Formula & Space group & Functional & Intrinsic resistivity at 300 K [μΩ cm] \\
\hline
CaAg2Sb2 & Cmcm & ML-DFT-r2SCAN & 26.7 \\
YAuSi$_{3}$ & I4mm & ML-DFT-r2SCAN & 25.8 \\
Y2N & P-3m1 & ML-PBEsol + spin-orbit coupling & 44.3 \\
Rh$_{5}$Sn & P4/mmm & ML-DFT-r2SCAN & 23.5 \\